Machine-learning estimates, not calculations

When Hf(0001) on TiO2-ended SrTiO3(001) (cubic perovskite structure) is calculated with estimated r2SCAN+rVV10 (remark: this method failed a lab check: a work of adhesion's change between two substrates), the ideal work of separation is 2.84 J m-2.

When Pm-3m HoRh(110) on C2/m TaAs2(20-1) is calculated with estimated r2SCAN+rVV10, the ideal work of separation is 2.73 J m-2.